# Surrogate-model predictions for possibly hypothetical materials (not simulated directly)

## film of Ti₅Al₂C₃ (0001) on Cu₃VSe₄ (110)
ML-r²SCAN+rVV10 results
remark: this method failed a lab check
interfacial work of separation: 2.83 J/m²